Machine-learning estimates, not calculations

| Formula | Theory | Remark | Work of separation [J/m²] |
|---|---|---|---|
| V2AlC(0001) on top of ThP(100) | ML-r²SCAN+rVV10 | - | 3.1 |
| BaAg2(112) on top of Cu(110) | ML-r²SCAN+rVV10 | - | 2.1 |
| Be(0001) on top of Nb5Ge3(211) | ML-r²SCAN+rVV10 | - | 3.4 |
| YAg(111) on top of cubic La(111) | ML-r²SCAN+rVV10 | - | 1.9 |
| TaN(10-11) (P-62m) on top of SrTiO3(110) | ML-r²SCAN+rVV10 | this method failed a lab check: work of separation | 2.3 |
| I41md TaAs(103) on R-3 Pd20Te7(11-20) | ML-r²SCAN+rVV10 | - | 1.9 |
| Pt(111)/C-terminated Ti3AlC(001) (antiperovskite type) | ML-r²SCAN+rVV10 | this method has passed no lab check, and failed one on pairs that react | 4.7 |
| Al3Sc(111)/ZnF2(100) (rutile type) | ML-r²SCAN+rVV10 | this method has passed no lab check, and failed one on pairs that react | 1.2 |
| Pm-3n W(110) on Fm-3m Au(110) | ML-r²SCAN+rVV10 | - | 4.1 |
| Co2Si(001) on top of Rh(110) | ML-r²SCAN+rVV10 | - | 5.3 |
| FeNi(100) on top of TiS3(10-1) | ML-r²SCAN+rVV10 | this method failed a lab check: work of separation | 2.7 |
| Im-3m Fe(110) on P212121 Ag2GeO3(001) | ML-r²SCAN+rVV10 | this method failed a lab check: work of separation | 2.6 |
| Fm-3m NbC(100) on P4/nmm BaHBr(001) | ML-r²SCAN+rVV10 | this method failed a lab check: work of separation | 0.5 |
| α-W(100) on top of LaSb(100) | ML-r²SCAN+rVV10 | - | 3.2 |
| Pm-3m ScRh3(110) on P63/mmc Zr(0001) | ML-r²SCAN+rVV10 | - | 5.2 |
| Cr5B3(101) on top of Ti2AlN(0001) | ML-r²SCAN+rVV10 | - | 5.6 |
| ThRh3(111) on top of VTc(110) | ML-r²SCAN+rVV10 | - | 4.5 |
| Ta2Se(001) on top of Ru(0001) | ML-r²SCAN+rVV10 | - | 1.6 |
| V2AlC(0001) on top of RbLaS2(0001) | ML-r²SCAN+rVV10 | this method failed a lab check: work of separation | 0.4 |
| NiAl(110) on top of NdPt2(110) | ML-r²SCAN+rVV10 | - | 3.1 |
| ThIr5(10-10) on top of Li2CN2(101) | ML-r²SCAN+rVV10 | this method failed a lab check: work of separation | 0.9 |
| C2/m Ni3Sn4(001) on Pm-3m MgAg(111) | ML-r²SCAN+rVV10 | - | 1.8 |
| HgCdTe2(001) [zincblende (100)] on top of Mg3NF3(100) | ML-r²SCAN+rVV10 | - | 0.3 |
| cubic TaN(100) on top of Os(0001) | ML-r²SCAN+rVV10 | - | 4.3 |
| ScSb(100) on top of FeRh(110) | ML-r²SCAN+rVV10 | - | 2.3 |
| SiC2N4(110) on top of LiZnP(110) | ML-r²SCAN+rVV10 | - | 0.5 |
| IrO2(101) on top of Sr2Sn(101) | ML-r²SCAN+rVV10 | this method failed a lab check: work of separation | 3 |
| I41md TaAs(001) on F-43m ErAuSn(110) | ML-r²SCAN+rVV10 | this method failed a lab check: work of separation | 3.1 |
| Fd-3m C(100) on I41/a CaWO4(001) | ML-r²SCAN+rVV10 | - | 1.2 |
| TiGa3(112) on top of NaF(100) | ML-r²SCAN+rVV10 | this method failed a lab check: work of separation | 0.4 |
| CaAg(010) on top of Ti(0001) | ML-r²SCAN+rVV10 | - | 2 |
| Ir(110) on top of Sc5Si3(10-10) | ML-r²SCAN+rVV10 | - | 5.3 |